Machine-learning estimates, not calculations

estimated r2SCAN+rVV10 gives Ta₄N₅(100) [I4/m] on a SrF₂(111) [Fm3̄m] substrate (remark: this method failed a lab check: work of separation) a W_sep of 1.43 J/m².
estimated r2SCAN+rVV10 predicts that I-42d ZnSnAs2(100) on P4/nmm Bi2OS2(001) has a W_sep of 0.53 J/m².
estimated r2SCAN+rVV10 predicts that ZrMo₂(100) [Fd3̄m] on a Mg(101̄0) [P6₃/mmc] substrate has a W_sep of 2.84 J/m².
estimated r2SCAN+rVV10 predicts that Ru(0001) [P6₃/mmc] on a Li₃Sb(111) [Fm3̄m] substrate (remark: this method failed a lab check: work of separation) has a W_sep of 1.84 J/m².
estimated r2SCAN+rVV10 gives PdGe(011) [Pnma] on an Er(101̄0) [P6₃/mmc] substrate a W_sep of 3.7 J/m².
estimated r2SCAN+rVV10 predicts that Pd(111) [Fm3̄m] on a Bi₂Te₃(0001) [R3̄m] substrate (remark: this method failed a lab check: work of separation) has a W_sep of 1.64 J/m².
estimated r2SCAN+rVV10 predicts that Au(001) on CaSnO3(001) (orthorhombic perovskite structure) (remark: this method failed a lab check: a work of adhesion's change between two substrates) has a W_sep of 1.05 J/m².
estimated r2SCAN+rVV10 gives HoMg(100) [Pm3̄m] on a LaTe(100) [Fm3̄m] substrate a W_sep of 1.3 J/m².
estimated r2SCAN+rVV10 gives ZnS(110) [F4̄3m] on a GdGaO₃(100) [Pnma] substrate a W_sep of 1.35 J/m².
estimated r2SCAN+rVV10 predicts that the Ru(0001)/MoSi₂(110) interface (remark: this method has passed no lab check, and failed one on pairs that react) has a W_sep of 4.84 J/m².
estimated r2SCAN+rVV10 gives the CuZn(110)/SnO2-terminated BaSnO₃(001) interface (remark: this method failed a lab check: a work of adhesion's change between two substrates) a W_sep of 1.51 J/m².
estimated r2SCAN+rVV10 gives Nb₅Ge₃(110) [I4/mcm] on a Ga₇Te₁₀(011̄2) [R32] substrate (remark: this method failed a lab check: work of separation) a W_sep of 2.41 J/m².
estimated r2SCAN+rVV10 gives P63/mmc Hf2S(10-12) on I-42d CdSiAs2(110) (remark: this method failed a lab check: work of separation) a W_sep of 2.69 J/m².
estimated r2SCAN+rVV10 predicts that P63/mmc InSe(0001) on R-3m BaNiF6(11-20) has a W_sep of 0.25 J/m².
estimated r2SCAN+rVV10 gives SrCO₃(101) [Pnma] on a MgSiN₂(010) [Pna2₁] substrate a W_sep of 1.14 J/m².
estimated r2SCAN+rVV10 predicts that Pt₂Si(100) [I4/mmm] on a LaCu₂(101̄1) [P6/mmm] substrate has a W_sep of 2.95 J/m².
estimated r2SCAN+rVV10 gives K₂PtCl₄(111) [P4/mmm] on an Ar(111) [Fm3̄m] substrate a W_sep of 0.07 J/m².
estimated r2SCAN+rVV10 gives R-3c Ni3C(11-23) on P42/mnm ZnF2(100) (remark: this method failed a lab check: work of separation) a W_sep of 0.82 J/m².
estimated r2SCAN+rVV10 predicts that K₂PtS₂(011) [Immm] on a MgF₂(100) [P4₂/mnm] substrate has a W_sep of 0.32 J/m².
estimated r2SCAN+rVV10 predicts that HoRh(110) [Pm3̄m] on a ZnAl₂O₄(110) [Fd3̄m] substrate (remark: this method failed a lab check: work of separation) has a W_sep of 2.28 J/m².
estimated r2SCAN+rVV10 predicts that LaPt₂(111) [Fd3̄m] on a Ta₂C(011̄1) [P3̄m1] substrate has a W_sep of 2.98 J/m².
estimated r2SCAN+rVV10 gives NbAs(103) [I4₁md] on a Ba₂HfS₄(110) [I4/mmm] substrate (remark: this method failed a lab check: work of separation) a W_sep of 0.75 J/m².
estimated r2SCAN+rVV10 gives LiF(100) [Fm3̄m] on an InN(112̄0) [P6₃mc] substrate a W_sep of 0.48 J/m².
estimated r2SCAN+rVV10 predicts that Fm-3m Co2FeAl(100) on Im-3m Cr(100) has a W_sep of 4.27 J/m².